Rough figures, taken from calculations and perturbed at random.

At the approximate HSE06 with spin–orbit coupling level, the VBO (In0.3125Al0.4375Ga0.25As − Al0.875Ga0.125As) for the In0.3125Al0.4375Ga0.25As/AlxGa1−xAs (x = 0.875) interface on GaAs(001) is about 0.48 eV.
Modelling MoB (110) covered by Nb (110) (remark: this method failed its lab check) with approximate r²SCAN+rVV10, one finds that the work of separation W_sep is 4.46 J m-2.
The approximate HSE value of the trap depth E_c − E_t (1+/0) for the Ti–Ga complex (Ti_Al–Ga_Al) in sapphire (Al2O3) is 4.01 eV.
With the approximate HSE functional, the association energy for Mo_W^{0} + V_Se^{1-} -> (Mo_W–V_Se)^{1-} (isolated defects minus complex) for the vacancy–Mo complex (V_Se–Mo_W) in 2H-WSe2 works out to about -0.15 eV.
For the barrier height Φ_Bp of Ti5Si4 (001) on La2SiO5 (010) (remark: this method failed a lab check: a barrier's change between two metals on one substrate), approximate r²SCAN+rVV10 with HSE06 band edges yields 4.6 eV.
In approximate r²SCAN, the metastable trap level E_t − E_v (2+/1+) associated with the N–Hf complex (N_O–Hf_Al) in rhombohedral LaAlO3 is 0.6 eV.
According to approximate HSE, the segregation energy from bulk GaP for O as an interstitial at the interface of GaP on Si(001) (1.69×10¹⁴ per cm²) equals about -1.5 eV.
As for the F–Cd complex (F_N–Cd_Ga) in GaN, the metastable trap depth E_c − E_t (0/1-) with approximate HSE comes out at about 1.1 eV.
If you need the CBO (Al0.9375Ga0.0625As − Al0.5Ga0.5As) for the AlxGa1−xAs (x = 0.5)/AlxGa1−xAs (x = 0.9375) interface on GaAs(001), approximate HSE06 with spin–orbit coupling gives about -0.14 eV.
When the Co host with Al solute at T = 700 K is treated with approximate r²SCAN, the grain-boundary segregation free energy ΔG_seg is -0.1 eV.
The entry for Fe incorporated on Al or In sites at the In0.5Al0.5As/InP(001) heterojunction interface (impurity sheet density 1.43×10¹⁴ cm⁻²) records the approximate r²SCAN change in band lineup (In0.5Al0.5As minus InP) as about -0.02 eV.
When a Cd3Al gate on a-Al2O3 (remark: a learned potential made the glass) is treated with approximate r²SCAN, the unrelaxed work of adhesion is about 1.11 J m-2.
For reference, the approximate HSE trap level E_t − E_v (1+/0) for In on Ga's site next to interstitial O in β-Ga2O3 (C2/m) is 1.4 eV.
For the segregation energy relative to the bulk of Ge-site B at the junction of amorphous Ti0.50Ge0.50 with Ge (sample no. 1, layer 1, site no. 1, local environment: 1 Ti, 4 Ge), approximate HSE06 with spin–orbit coupling yields about 0.04 eV.
In this work, the energy of the highest saddle point for an impurity jump for vacancy-mediated O diffusion on the S sublattice in ZnS (F-43m, zinc-blende, q = +2) at the approximate HSE level is 1.86 eV.
When the AlInAs2 (112) [zincblende (110)]/Lu2O3 (110) interface is treated with approximate r²SCAN+rVV10, the work of separation W_sep is about 1.00 J m-2.
